Surrogate-model predictions

Q: What does surrogate HSE06 give for a defect pair of substitutional silicon on the boron site and substitutional niobium on the boron site in cubic boron nitride (space group F-43m) (remark: shallow levels aren't counted)?
A: The (+2/+1) charge transition level above the VBM is 2.89 eV.

Q: What does ML-predicted HSE06 give for a defect pair of substitutional antimony on the calcium site and substitutional lanthanum on the calcium site in alpha-calcium fluoride (remark: shallow levels aren't counted)?
A: The (0/−1) charge transition level above the VBM is 8.2 eV.

Task: estimate the estimated HSE06 result for a defect pair of substitutional nitrogen on the oxygen site and substitutional boron on the indium site in cubic indium oxide (remark: shallow levels aren't counted).
Answer: (+1/0) charge transition level above the VBM 2.15 eV

Task: estimate the ML-predicted HSE06 result for a defect pair of substitutional lutetium on the silicon site and substitutional carbon on the oxygen site in alpha-quartz silica (remark: shallow levels aren't counted).
Answer: (+3/+1) charge transition level above the VBM 1.57 eV

Task: estimate the ML-estimated HSE06 result for a defect pair of chromium at an interstitial site and substitutional sulfur on the oxygen site in monoclinic hafnium oxide (remark: shallow levels aren't counted).
Answer: (+5/+3) charge transition level above the VBM 1.4 eV

Q: What does ML-predicted HSE06 give for Be on Al's site next to Ca on Al's site in alpha-Al2O3 (space group R-3c) (remark: shallow levels aren't counted)?
A: The (0/−1) charge transition level above the VBM is 1.47 eV.

Task: estimate the surrogate HSE06 result for a defect pair of a gallium-site vacancy and a gallium-site vacancy in zinc-blende gallium phosphide (space group F-43m) (remark: shallow levels aren't counted).
Answer: (−3/−4) charge transition level above the VBM 1.56 eV

Q: What does ML-HSE06 give for a defect pair of lithium at an interstitial site and substitutional manganese on the gallium site in monoclinic gallium oxide (remark: shallow levels aren't counted)?
A: The (+1/0) charge transition level above the VBM is 2.28 eV.

Task: estimate the ML-estimated HSE06 result for a defect pair of substitutional niobium on the zirconium site and substitutional arsenic on the zirconium site in monoclinic zirconia (remark: shallow levels aren't counted).
Answer: (−3/−4) charge transition level above the VBM 4.87 eV

Q: What does ML-predicted HSE06 give for La on Si's site next to P on Si's site in beta-Si3N4 (space group P63/m) (remark: shallow levels aren't counted)?
A: The (+2/+1) charge transition level above the VBM is 0.04 eV.

Q: What does ML-predicted HSE06 give for a defect pair of hydrogen at an interstitial site and substitutional phosphorus on the antimony site in gallium antimonide-I (remark: shallow levels aren't counted)?
A: The (+1/−1) charge transition level above the VBM is 0.51 eV.

Task: estimate the ML-HSE06 result for a defect pair of cobalt at an interstitial site and carbon at an interstitial site in c-silicon (remark: shallow levels aren't counted).
Answer: (+1/0) charge transition level above the VBM 0.53 eV